{"formula": "IrFeTe₄", "sg": "Cm, No. 8", "xc": "ML-r2SCAN+rVV10", "DOS(E_F) (with SOC) [per eV per atom]": 0.36}
{"formula": "TiRuAg", "sg": "Pnma", "xc": "ML-r²SCAN", "DOS(E_F) (with SOC) [per eV per atom]": 0.49}